Throughout this document, values are a machine-learned model's estimates of what the named functional would produce, not calculations or measurements. Some random noise has been added.

The ML-predicted r2SCAN number for the interfacial work of separation (both surfaces relaxed, impurity retained by the one that binds it more strongly) of the Al(001)/rock salt-type NaF(110) junction incorporating P at 2.3 atoms per nm² (remark: not checked against measurements) is about 0.7 J/m2.
When the Zn(0001)/TiO2(110) (rutile structure) interface with 7.8 atoms/nm² of H (remark: not checked against measurements) is treated with ML-predicted r2SCAN, the relaxed interfacial work of separation is 0.0 J/m².
For reference, the ML-predicted r2SCAN relaxed separation energy per unit area for the interface between Sn(100) and B-ended ScB2(11-21) (aluminium diboride structure) containing an amount of Cr equivalent to 0.83 ML (remark: not checked against measurements) is 2.7 J/m2.
Density functional theory with ML-predicted r2SCAN puts the separation energy per unit area (after relaxation, impurity kept on the side that minimizes the energy) for an interface holding H at 9.5 atoms per nm² between Mg(0001) and TiB(101) (FeB structure) (remark: not checked against measurements) at 1.2 J/m².
Based on ML-predicted r2SCAN+rVV10, the relaxed separation work (lower of the values for leaving the impurity on the film or on the substrate) for W(110) bonded to C-ended ζ-Fe2N-type W2C(110) with 0.55 ML of S in between (remark: this method has passed no lab check, and failed one on pairs that react) is estimated at about 1.0 J/m².
This section concerns the In(101)/ZrO2(111) (baddeleyite structure) boundary decorated with 6.1e14 F atoms per square centimetre (remark: not checked against measurements), whose interfacial work of separation (both surfaces relaxed, impurity retained by the one that binds it more strongly) in ML-predicted r2SCAN is 1.3 J/m².
